Estimates for ideal, clean interfaces

ML-estimated r2SCAN+rVV10 run on Fm-3m Pt(100) on Pnma PtSi(011) finished: work of interfacial separation = 4.1 J m⁻²
ML-estimated r2SCAN+rVV10 run on P21212 As2SO6(001) with an I4/mmm WSi2(101) overlayer (remark: this method failed a lab check: work of separation) finished: work of interfacial separation = 0.52 J m⁻²
ML-estimated r2SCAN+rVV10 run on P-43m Cu3NbS4(110) with a P-4m2 CdZnTe2(100) [zincblende (110)] overlayer finished: work of interfacial separation = 0.56 J m⁻²
ML-estimated r2SCAN+rVV10 run on Ca(001) on Ta2O5(110) (B-type pentoxide structure) (remark: this method failed a lab check: a work of adhesion's change between two substrates) finished: work of separation (WoS) = 1.84 J m⁻²
ML-estimated r2SCAN+rVV10 run on Fm-3m NbC(100) with a Pm-3m BaNbO3(111) overlayer finished: work of interfacial separation = 2.13 J m⁻²
ML-estimated r2SCAN+rVV10 run on P63/mmc Mg(0001) with a P4/mmm TiAl(110) overlayer finished: work of interfacial separation = 2.01 J m⁻²
ML-estimated r2SCAN+rVV10 run on I4/mmm CaO2(001) with a P63/m Nb3S4(10-10) overlayer (remark: this method failed a lab check: work of separation) finished: work of interfacial separation = 3.04 J m⁻²
ML-estimated r2SCAN+rVV10 run on Pnna BiNbO4(110) with a Fm-3m Na2Se(110) overlayer finished: work of interfacial separation = 0.99 J m⁻²
ML-estimated r2SCAN+rVV10 run on F-43m InP(110) with an I-42d CdSnAs2(110) overlayer finished: work of interfacial separation = 1.47 J m⁻²
ML-estimated r2SCAN+rVV10 run on Fm-3m LaSe(100) with a P3121 IrGe4(10-11) overlayer finished: work of interfacial separation = 1.66 J m⁻²
ML-estimated r2SCAN+rVV10 run on Al2SiO5(101) covered by Al(111) (remark: this method failed a lab check: a work of adhesion's change between two substrates) finished: work of separation (WoS) = 0.89 J m⁻²
ML-estimated r2SCAN+rVV10 run on Pnma YScO3(100) with a P-3m1 Ta2C(0001) overlayer (remark: this method failed a lab check: work of separation) finished: work of interfacial separation = 2.33 J m⁻²